Estimates for ideal, clean interfaces

Within ML-estimated r2SCAN+rVV10, R-3 CaSnO3(01-12) on Pbcm TlF(001) is found to have a W$_{sep}$ of 1.23 J/m^2.
Within ML-estimated r2SCAN+rVV10, the LaCu$_{2}$(10$\bar{1}$0) [P6/mmm]/ZnS(10$\bar{1}$0) [P6$_{3}$mc] [4H polytype] interface (remark: this method failed a lab check: work of separation) is found to have a W$_{sep}$ of 1.64 J/m^2.
Fd-3m ScNi2(110) on Fm-3m Co2MnSi(110) was studied in ML-estimated r2SCAN+rVV10, where its W$_{sep}$ equals 4.06 J/m^2.
Within ML-estimated r2SCAN+rVV10, Sr(111) in contact with TiAl-terminated antiperovskite-type Ti$_{3}$AlN(001) (remark: this method has passed no lab check, and failed one on pairs that react) is found to have a W$_{sep}$ of 1.41 J/m^2.
Within ML-estimated r2SCAN+rVV10, P3121 BaZnO2(10-10) on R-3m CuRhO2(10-14) is found to have a W$_{sep}$ of 1.74 J/m^2.
the IrSi(101) [Pnma]/ScCl$_{3}$(0001) [R$\bar{3}$] interface was studied in ML-estimated r2SCAN+rVV10 (remark: this method failed a lab check: work of separation), where its W$_{sep}$ equals 0.27 J/m^2.
the YPt$_{2}$(100) [Fd$\bar{3}$m]/Ga$_{2}$AsP(100) [P$\bar{4}$m2] [zincblende (110)] interface was studied in ML-estimated r2SCAN+rVV10 (remark: this method failed a lab check: work of separation), where its W$_{sep}$ equals 1.95 J/m^2.
Within ML-estimated r2SCAN+rVV10, the RbCl(100) [Fm$\bar{3}$m]/LiC(011) [Immm] interface is found to have a W$_{sep}$ of 0.31 J/m^2.